Machine-learning estimates, not calculations

[ML-HSE06] monoclinic hafnium dioxide, Re–Cu complex (Re_Hf–Cu_i) (remark: shallow levels aren't counted): (3+/2+) thermodynamic transition level above the valence band edge = 2.31 eV
[estimated HSE06] hexagonal gallium(III) nitride, Ag–S complex (Ag_Ga–S_N) (remark: shallow levels aren't counted): (+/0) thermodynamic transition level above the valence band edge = 0.43 eV
[ML-predicted HSE06] alpha-quartz silicon dioxide, B–Sc complex (B_Si–Sc_Si) (remark: shallow levels aren't counted): (-/2-) thermodynamic transition level above the valence band edge = 3.65 eV
[ML-predicted HSE06] monoclinic gallia, P–H complex (P_O–H_i) (remark: shallow levels aren't counted): (2+/0) thermodynamic transition level above the valence band edge = 2.06 eV
[ML-HSE06] disilicon dinitride oxide (Si2N2O) [Cmc21, orthorhombic], W–vacancy complex (W_Si–V_N) (remark: shallow levels aren't counted): acceptor ionization energy (0/-) = 4.11 eV
[ML-HSE06] diamond-cubic germanium, S–Te complex (S_Ge–Te_Ge) (remark: shallow levels aren't counted): (2+/0) thermodynamic transition level above the valence band edge = 0.65 eV
[ML-estimated HSE06] α-Al2O3 [R-3c], Mg on Al's site next to Re on Al's site (remark: shallow levels aren't counted): acceptor ionization energy (0/-) = 5.14 eV
[surrogate HSE06] HfSiO4 [I41/amd], Al on Si's site next to a vacancy of Si (remark: shallow levels aren't counted): (+/0) thermodynamic transition level above the valence band edge = 0.59 eV
[surrogate HSE06] rhombohedral lanthanum aluminum oxide [R-3c, rhombohedral], C–Mn complex (C_i–Mn_i) (remark: shallow levels aren't counted): (7+/6+) thermodynamic transition level above the valence band edge = 1.29 eV
[ML-estimated HSE06] rutile GeO2 [P42/mnm], Ge on O's site next to interstitial Na (remark: shallow levels aren't counted): (3+/+) thermodynamic transition level above the valence band edge = 1.7 eV
[ML-HSE06] c-indium sesquioxide, Ga–Hf complex (Ga_O–Hf_In) (remark: shallow levels aren't counted): (4+/2+) thermodynamic transition level above the valence band edge = 1.53 eV
[surrogate HSE06] 2H-WSe2 [P63/mmc], Si on Se's site next to interstitial Li (remark: shallow levels aren't counted): (+/0) thermodynamic transition level above the valence band edge = 0.19 eV
[ML-predicted HSE06] c-silicon, Au–Zn complex (Au_Si–Zn_Si) (remark: shallow levels aren't counted): (+/0) thermodynamic transition level above the valence band edge = 0.14 eV
[ML-predicted HSE06] cubic gallium(III) arsenide, Mo–Sb complex (Mo_Ga–Sb_Ga) (remark: shallow levels aren't counted): (2+/+) thermodynamic transition level above the valence band edge = 0.63 eV
[estimated HSE06] ZrSiO4 [I41/amd], Be on Zr's site next to Sc on Si's site (remark: shallow levels aren't counted): acceptor ionization energy (0/-) = 1.08 eV
[ML-estimated HSE06] wurtzite aluminum nitride [P63mc, hexagonal], Hf–Ni complex (Hf_Al–Ni_i) (remark: shallow levels aren't counted): (2+/+) thermodynamic transition level above the valence band edge = 1.81 eV